Estimates, from a fitted model

MnRhO2 has a room-temperature ML-estimated resistivity of 4.40 microhm-centimetres.

Sr$_{5}$Si$_{4}$; ML-estimated volume resistivity; 377 μΩ-cm